trigonal ordered Cd0.5Zn0.5Te in P3m1, no. 156, vanadium incorporated on the zinc sublattice by ML-r2SCAN+rVV10 with HSE06 band edges (remark: further charges may be stable) → charge-state transition level (1+/0) referenced to the VBM 0.56 eV
orthorhombic barium titanium sulfide (Ba2TiS4) in Pnma, no. 62, chlorine incorporated on the sulfur sublattice by ML-HSE06 (remark: further charges may be stable) → charge-state transition level (1+/0) referenced to the VBM 2.33 eV